# Learned estimates of DFT results for known or invented materials (not first-principles results)

ML-DFT-r2SCAN gives K1 Na1 O14 Si4 Ta2 [Pc, #7] an atomization energy per atom of 6.45 eV per atom.

ML-r2SCAN+rVV10 predicts that Ag1 Ba2 Sb3 [Fmmm, #69] has an atomization energy per atom of 3.49 eV per atom.

ML-r2SCAN+rVV10 gives Al2 Ge1 Te1 [P21, #4] an atomization energy per atom of 3.73 eV per atom.

ML-DFT-r2SCAN gives Al1 Cu2 Gd1 Ir1 Zr1 [Pnma, #62] an atomization energy per atom of 5.29 eV per atom.

ML-DFT-r2SCAN predicts that In2 O5 V1 [Pnma, #62] has an atomization energy per atom of 5.14 eV per atom.

ML-DFT-r2SCAN predicts that TaRh2B4 [Immm] has an atomization energy per atom of 6.73 eV per atom.

ML-DFT-r2SCAN predicts that Ge3 Mg8 Sn2 [Cmmm, #65] has an atomization energy per atom of 2.63 eV per atom.

ML-DFT-r2SCAN gives Hf2 In3 Mg1 [Cmmm, #65] an atomization energy per atom of 3.85 eV per atom.

ML-DFT-r2SCAN predicts that Ba2Cu4GeBi3 [P-4m2] has an atomization energy per atom of 3.42 eV per atom.

ML-r2SCAN+rVV10 predicts that Ge1 P8 Si1 Y10 [I4/mmm, #139] has an atomization energy per atom of 5.75 eV per atom.

ML-DFT-r2SCAN gives Hf2 O1 Zr2 [C2/m, #12] an atomization energy per atom of 6.62 eV per atom.

ML-DFT-r2SCAN gives GdOs2Si2 [I4/mmm] an atomization energy per atom of 6.69 eV per atom.

ML-r2SCAN+rVV10 gives Cs1 Ge1 I1 S2 [Cm, #8] an atomization energy per atom of 3.37 eV per atom.

ML-DFT-r2SCAN gives Ni1 P3 Sc3 [C2/m, #12] an atomization energy per atom of 5.29 eV per atom.

ML-DFT-r2SCAN gives Ag1 Cu3 Ga2 Hf1 Sc1 [Pmmm, #47] an atomization energy per atom of 4.18 eV per atom.

ML-DFT-r2SCAN predicts that Ag3 Au2 Li1 S8 Sr2 [I4mm, #107] has an atomization energy per atom of 3.52 eV per atom.

ML-r2SCAN+rVV10 predicts that Ga1 Nb1 Pu1 [P63/mmc, #194] has an atomization energy per atom of 4.83 eV per atom.

ML-DFT-r2SCAN gives CsCoSn2S4 [Cmcm] an atomization energy per atom of 3.64 eV per atom.

ML-r2SCAN+rVV10 predicts that SrZn4In2Te2Se6 [P213] has an atomization energy per atom of 3.21 eV per atom.

ML-DFT-r2SCAN predicts that Ca9 N20 O15 Sr6 W10 [I-4, #82] has an atomization energy per atom of 6.02 eV per atom.

ML-DFT-r2SCAN predicts that Be1 Na4 O4 Zn1 [P212121, #19] has an atomization energy per atom of 3.91 eV per atom.

ML-DFT-r2SCAN gives Ac1 Al3 Cu3 Mo1 Si2 [P3m1, #156] an atomization energy per atom of 4.40 eV per atom.

ML-DFT-r2SCAN gives C12 Nb10 P1 S1 Zr24 [P21/m, #11] an atomization energy per atom of 6.93 eV per atom.

ML-DFT-r2SCAN predicts that Ba6 Pt1 Se2 [P-62m, #189] has an atomization energy per atom of 3.83 eV per atom.

ML-DFT-r2SCAN gives Ca3In4 [Immm] an atomization energy per atom of 2.77 eV per atom.

ML-DFT-r2SCAN gives RaLiGd5In [C2/m] an atomization energy per atom of 3.29 eV per atom.

ML-DFT-r2SCAN predicts that Ag1 Sr4 Zn1 [C2/c, #15] has an atomization energy per atom of 2.02 eV per atom.

ML-DFT-r2SCAN gives B1 La2 Pd6 Sb1 [R-3m, #166] an atomization energy per atom of 4.89 eV per atom.

ML-r2SCAN+rVV10 predicts that Rb4BeCd3Sn4Se12 [C2/m] has an atomization energy per atom of 3.24 eV per atom.

ML-DFT-r2SCAN predicts that Ga3 O6 Y1 [Imma, #74] has an atomization energy per atom of 5.47 eV per atom.

ML-DFT-r2SCAN gives Pd1 Te1 [Cmcm, #63] an atomization energy per atom of 3.45 eV per atom.

ML-DFT-r2SCAN predicts that Nb7Si4Ag5Ru2 [P4/mbm] has an atomization energy per atom of 5.35 eV per atom.